Machine-learning estimates, not calculations

* monoclinic HfO2 (P21/c), substitutional C on the O sublattice paired with a Cr interstitial: surrogate HSE06 (remark: shallow levels aren't counted) transition level above valence band (+8/+6) 1.55 eV
* C (Fd-3m), Be_C-Na_i pair: ML-predicted HSE06 binding energy (positive if they attract) (between neutral defects) 6.55 eV
* zinc-blende GaP, nearest-neighbor pair of a hydrogen interstitial and a lithium atom occupying a gallium site: estimated HSE06 pair binding energy for a Fermi level at the valence band's top 1.21 eV
* Al2O3 (R-3c), Mn migration by the interstitial mechanism, corundum, charge +2: ML-estimated r2SCAN hopping barrier for long-range diffusion 3.55 eV
* Si3N4, C_i with charge -2, β-phase: ML-predicted r2SCAN migration enthalpy 1.02 eV
* wurtzite AlN, substitutional oxygen on the nitrogen sublattice beside iron substituting for aluminum: ML-predicted HSE06 binding energy when E_F lies at the valence band's top -0.27 eV
* tetragonal SrTiO3, Ta replacing a Sr atom beside a N_O substitution: ML-predicted HSE06 binding energy of the pair in charge state +8 -0.07 eV
* Ga2O3 (C2/m), 0 state of mobile interstitial Si, β-phase: ML-estimated r2SCAN energy barrier for diffusion (excluding formation) 0.64 eV
* hexagonal GaN, Fe_Ga-Na_Ga complex: surrogate HSE06 neutral binding energy 0.4 eV
* rutile GeO2 (P42/mnm), Si replacing an O atom next to a Cr_i interstitial: estimated HSE06 neutral-state association energy 2.49 eV
* HfZrO4 (Pc), complex of a zinc atom occupying a zirconium site and a vacancy on the zirconium site, an ordered alloy: ML-estimated HSE06 binding energy (positive if they attract) (Fermi level at the conduction band's bottom) -0.91 eV
* hexagonal La2O3, F on O's site next to interstitial Be: surrogate HSE06 complex binding energy for total charge +1 0.1 eV
* bixbyite Y2O3, nearest-neighbor pair of La on the Y site and Hf on the Y site: ML-estimated HSE06 binding energy (positive if they attract) (Hf_Y(+1) + La_Y(+1) → Hf_Y–La_Y(+2)) -0.07 eV
* 4H-SiC, vacancy-assisted As on C sites (with V_C) carrying total charge 0: ML-predicted HSE06 rate-limiting migration barrier 4.37 eV
* InGaZnO4 (P2/m), interstitial P diffusion, ordered crystalline, charge +1: ML-estimated r2SCAN kinetic barrier to long-range diffusion 1.11 eV
* silicon, nearest-neighbor pair of Se substituting for Si and substitutional Pd on the Si sublattice: ML-estimated HSE06 stabilization energy of the pair in Pd_Si(0) + Se_Si(+2) → Pd_Si–Se_Si(+2) 1.06 eV
* zinc-blende GaAs, single Re atom replacing Ga adjacent to N on the As sublattice: ML-predicted HSE06 binding energy (positive if they attract) (Fermi level at the conduction band's bottom) 0.41 eV
* Ge (Fd-3m), migration of interstitial Hf, diamond-cubic, charge +1: surrogate HSE06 migration barrier 1.84 eV
* B4 ZnO, Zr at a Zn site paired with interstitial N: ML-estimated HSE06 (remark: shallow levels aren't counted) transition level for +2/+1 relative to the VBM 0.43 eV
* monoclinic ZrO2, interstitial Na with charge +1: ML-estimated r2SCAN migration barrier 2.4 eV
* 2H-WS2 (P63/mmc), nearest-neighbor pair of a Na_W substitution and a gallium atom occupying a tungsten site: ML-estimated HSE06 binding energy (positive if they attract) (Fermi level at the conduction band's bottom) -1.86 eV
* bulk 2H-MoS2, Be on Mo's site next to Zn on Mo's site: surrogate HSE06 binding energy in the neutral charge state 1.09 eV
* hafnon, HfSiO4, As_O-Ni_i complex: surrogate HSE06 charge-neutral pair binding energy 1.96 eV
* Cu2O, interstitial Fe atom carrying total charge +1, cuprite: surrogate r2SCAN hopping barrier for long-range diffusion 0.51 eV
* TaN (P-6m2), magnesium migration by the vacancy mechanism, WC-type, on N's site, paired with a vacancy of N: surrogate r2SCAN migration barrier 4.52 eV
* zinc-blende BAs, Re(B) diffusing via V(B) in the +2 charge state: ML-r2SCAN migration barrier 3.71 eV
* anatase TiO2, Mo_Ti substitution next to a missing Ti atom: ML-estimated HSE06 neutral-state association energy 3.04 eV
* zinc-blende CdTe (F-43m), single Ga atom replacing Cd adjacent to substitutional W on the Cd site: surrogate HSE06 binding energy (positive if they attract) (Ga_Cd(+1) + W_Cd(+1) → Ga_Cd–W_Cd(+2)) -0.15 eV
* 2H-WSe2 (P63/mmc), single Co interstitial directly beside substitutional S on the Se site: ML-HSE06 binding energy in the neutral charge state 0.01 eV
* c-In2O3, Mo occupying one In site paired with Ti at a site normally held by In at nearest-neighbour distance: estimated HSE06 reaction energy gain for Mo_In(+3) + Ti_In(+1) → Mo_In–Ti_In(+4) -0.76 eV
* rhombohedral LaAlO3 (R-3c), gallium substituting for aluminum paired with substitutional magnesium on the aluminum sublattice: ML-HSE06 equilibrium binding energy at the valence band's top 0.09 eV
* CaF2 (Fm-3m), Ni on Ca's site next to interstitial Na: ML-predicted HSE06 charge-conserving binding energy for Ni_Ca(0) + Na_i(+1) → Ni_Ca–Na_i(+1) 0.37 eV